Learned estimates of DFT results for known or invented materials (not simulated directly).

- Li₂AuGe (F-43m), (110)-oriented surface: ML-r²SCAN+rVV10 surface energy 0.97 J/m2
- U₂MoAl₃ (Cmcm), (151)-oriented surface: ML-r2SCAN work function 3.62 eV